{"compound": "Cu2AlBSe4", "space_group": "I-4", "system": "Si_B, defect formation energy minimized over growth conditions", "method": "ML-r2SCAN with HSE06 band edges", "remark": "further charges may be stable", "formation energy with Fermi level in mid gap [eV]": 1.49}
{"compound": "ZrZn2 on AlP(001)", "method": "ML-r2SCAN", "interface energy [J/m²]": 0.35}
{"compound": "LaVO2(SeO3)2", "space_group": "Aem2", "method": "ML-HSE06", "estimated band gap [eV]": 2.79}
{"compound": "Sr3Ga2O6", "space_group": "I4/mmm", "system": "(101) surface, from the bulk band edges", "method": "ML-r2SCAN", "ionization potential [eV]": 4.78}